Machine-learning estimates for known or invented materials.

ML-r2SCAN+rVV10 predicts that Ga3SbTe3 [Cm, no. 8] has a real part of the relative permittivity at 633 nm of 14.8.
ML-DD-r2SCANH with spin-orbit coupling predicts that CsUWO6 [Imma, no. 74] has a DD-r²SCANH E_g(min. direct) − E_g(fundamental) of 0.108 eV.
ML-DFT-r2SCAN predicts that AcY6Zn3N9 [C2/m, no. 12] has a cohesion energy of 5.41 eV per atom.
ML-DFT-r2SCAN predicts that Re2IrB6 [Pmmn, no. 59] has an abs. cross section per particle volume (small sphere in water, 400–700 nm) of 9.0 μm²/μm³.
ML-r2SCAN+U shifted to the HSE06 gap gives CsMgAlF6 [Imma] an ideal solar cell efficiency η (thickness L = 0.5 μm, direct absorption) of 0.0 %.
ML-DFT-r2SCAN predicts that BaY3Au3 [Cmcm, no. 63] has an interconnect figure of merit ρλ of 25.0 ×10⁻¹⁶ Ω m².
ML-r2SCAN + spin-orbit coupling gives ScSi3N5 [Pbca, no. 61] an energy separation of the spin-split valence bands of 0.00 meV.
ML-r2SCAN+U gives BiFeTe3 [C2/c, no. 15] (300 K) a thermal diffusivity due to phonons of 0.55 mm²/s.